Surrogate-model predictions

Ni(111) on OsO2(110) (rutile structure) by ML-r2SCAN+rVV10 (remark: this method has passed no lab check, and failed one on pairs that react) -> separation work 2.5 J m-2
Fd3̄m Si(110)/Fd3̄m ZnAl₂O₄(100) interface by ML-r2SCAN+rVV10 -> ideal work of separation (W_sep) 2.9 J m-2